# Neural-network predictions (not first-principles results)

ZnGa2Te4 (space group I-4), V on Zn's site, in the growth that favours it most / ML-r²SCAN+rVV10 with HSE06 band edges (remark: further charges may be stable) / formation energy with Fermi level in mid gap: 1.0 eV
K6PuTlAgS6 (space group Cmcm), P atom occupying a S lattice site, growth conditions giving the lowest defect formation energy / ML-r²SCAN+rVV10 with HSE06 band edges (remark: further charges may be stable) / formation energy with Fermi level in mid gap: 2.1 eV
Bi2Te2S (space group R-3m), Ba atom occupying a Bi lattice site, growth conditions giving the lowest defect formation energy / ML-r²SCAN+rVV10 with HSE06 band edges (remark: further charges may be stable) / formation energy with Fermi level in mid gap: 1.2 eV
CaS (space group Fm-3m), F on S's site, in the growth that favours it most / ML-r²SCAN with HSE06 band edges (remark: further charges may be stable) / formation energy with Fermi level in mid gap: -0.5 eV
Ba2SmMgN3 (space group Pc), Ba vacancy, growth conditions giving the lowest defect formation energy / ML-r²SCAN with HSE06 band edges (remark: further charges may be stable) / formation energy with Fermi level in mid gap: 2.8 eV
Pb4GaNbO8 (space group P2_1/c), Co atom occupying a Pb lattice site, growth conditions giving the lowest defect formation energy / ML-r²SCAN with HSE06 band edges (remark: further charges may be stable) / formation energy with Fermi level in mid gap: 1.1 eV
magnesium ditantalate (MgTa2O6) (space group C2/m), native O interstitial, growth conditions giving the lowest defect formation energy / ML-r²SCAN with HSE06 band edges (remark: further charges may be stable) / formation energy with Fermi level in mid gap: 2.2 eV
BaSr2MgSi2O8 (space group P-3m1), Li atom occupying a Mg lattice site, growth conditions giving the lowest defect formation energy / ML-r²SCAN with HSE06 band edges (remark: further charges may be stable) / formation energy with Fermi level in mid gap: -0.8 eV